Q: What does ML-r2SCAN give for W5Si3 on Si(001), with segregated Bi?
A: The interface energy is 1.62 J/m².

Task: estimate the ML-r2SCAN result for Hf3Si2 on a 6H-SiC(000-1) substrate.
Answer: interface energy 1.84 J/m²